# Predictions of a model fitted to DFT for known or invented materials (not calculations)

| formula | functional | remark | n-type Schottky barrier height [eV] |
|---|---|---|---|
| P21/m MoTe2(001) on P-43m Cu3TaTe4(100), fit 2 | ML-r²SCAN+rVV10 with HSE06 band edges | this method failed a lab check | 1.31 |
| pyrite-type FeSe2 (100) with an Al (100) overlayer | ML-r²SCAN+rVV10 with HSE06 band edges | this method failed a lab check | 0.22 |
| MgTiO3 (0001) with a Fe2B (001) overlayer | ML-r²SCAN+rVV10 with HSE06 band edges | this method failed a lab check | 1.41 |
| SiO2 (001) (P41212) with an ErMg (110) overlayer | ML-r²SCAN+rVV10 with HSE06 band edges | this method failed a lab check; 4f levels left out | 2.27 |